Surrogate-model predictions

With ML-r2SCAN+rVV10, we obtain for Cu2GeS3(010) deposited on KBr(110) a work per unit area to separate the interface into two free surfaces of 0.3 J/m2.
Calculations on Pt(111) deposited on LaNi2(111) with ML-r2SCAN+rVV10 yield a work per unit area to separate the interface into two free surfaces of 4.1 J/m2.
Calculations on Ir2P(111) deposited on FeCo(110) with ML-r2SCAN+rVV10 yield a work per unit area to separate the interface into two free surfaces of 3.7 J/m2.
Calculations on Ce(001)/rock salt-type ZrC(110) with ML-r2SCAN+rVV10 (remark: this method has passed no lab check, and failed one on pairs that react) yield a reversible work per unit area to separate the interface into two free surfaces of 3.7 J/m2.
With ML-r2SCAN+rVV10, we obtain for Ia-3 AgSbF6(100) on Fm-3m KCl(100) a work per unit area to separate the interface into two free surfaces of 0.5 J/m2.
With ML-r2SCAN+rVV10, we obtain for Ru(0001) deposited on ZnGeO3(0001) (remark: this method failed a lab check: work of separation) a work per unit area to separate the interface into two free surfaces of 1.2 J/m2.
With ML-r2SCAN+rVV10, we obtain for LiI(110) deposited on RbDyO2(10-14) a work per unit area to separate the interface into two free surfaces of 0.6 J/m2.
With ML-r2SCAN+rVV10, we obtain for Nb3Te(110) deposited on In2O3(110) (remark: this method failed a lab check: work of separation) a work per unit area to separate the interface into two free surfaces of 3.6 J/m2.
With ML-r2SCAN+rVV10, we obtain for HoTe(100) deposited on CoAl(100) a work per unit area to separate the interface into two free surfaces of 2.9 J/m2.
With ML-r2SCAN+rVV10, we obtain for TiCoSb(110) deposited on SrBiO3(10-1) a work per unit area to separate the interface into two free surfaces of 3.5 J/m2.
With ML-r2SCAN+rVV10, we obtain for Ni3Se2(10-11) deposited on Ti3AlN(110) a work per unit area to separate the interface into two free surfaces of 3.6 J/m2.
With ML-r2SCAN+rVV10, we obtain for Ta5N6(10-10) deposited on GeAsSe(001) (remark: this method failed a lab check: work of separation) a work per unit area to separate the interface into two free surfaces of 1.6 J/m2.
Calculations on TmAu(111) deposited on hexagonal La(0001) with ML-r2SCAN+rVV10 yield a work per unit area to separate the interface into two free surfaces of 2.2 J/m2.
With ML-r2SCAN+rVV10, we obtain for TiSi2(021) (Cmcm) deposited on Pt2Si(101) a work per unit area to separate the interface into two free surfaces of 2.7 J/m2.
Calculations on Bi2O2Se(103) deposited on TlBr(110) with ML-r2SCAN+rVV10 yield a work per unit area to separate the interface into two free surfaces of 0.5 J/m2.
Calculations on LaRh2(111) deposited on SiC2N4(100) with ML-r2SCAN+rVV10 (remark: this method failed a lab check: work of separation) yield a work per unit area to separate the interface into two free surfaces of 1.1 J/m2.
Calculations on Im-3m W(110) on F-43m TiPtGe(100) with ML-r2SCAN+rVV10 (remark: this method failed a lab check: work of separation) yield a work per unit area to separate the interface into two free surfaces of 3.9 J/m2.
With ML-r2SCAN+rVV10, we obtain for Er(0001) deposited on VIr3(111) a work per unit area to separate the interface into two free surfaces of 4.4 J/m2.
With ML-r2SCAN+rVV10, we obtain for SiO2(101) (I-42d) deposited on GaPO4(0001) a work per unit area to separate the interface into two free surfaces of 2.9 J/m2.
With ML-r2SCAN+rVV10, we obtain for NbTe2(20-1) deposited on Zr5Si3(10-11) a work per unit area to separate the interface into two free surfaces of 1.9 J/m2.
With ML-r2SCAN+rVV10, we obtain for P-6m2 WC(10-10) on P-4m2 AlInP2(001) [zincblende (100)] (remark: this method failed a lab check: work of separation) a work per unit area to separate the interface into two free surfaces of 1.3 J/m2.
Calculations on Ni2B(110) deposited on Sr4As2O(001) with ML-r2SCAN+rVV10 (remark: this method failed a lab check: work of separation) yield a work per unit area to separate the interface into two free surfaces of 1.6 J/m2.
With ML-r2SCAN+rVV10, we obtain for Rh(100) deposited on Bi(0001) a work per unit area to separate the interface into two free surfaces of 2.5 J/m2.
Calculations on Rh(100) deposited on LaOF(100) with ML-r2SCAN+rVV10 (remark: this method failed a lab check: work of separation) yield a work per unit area to separate the interface into two free surfaces of 1.2 J/m2.